# Values estimated by a neural network for known or invented materials

formula & space group & functional & real part of the dielectric function at 633 nm \\
\hline
Ti2RuMg3 & No. 194 & ML-r²SCAN & -4.1 \\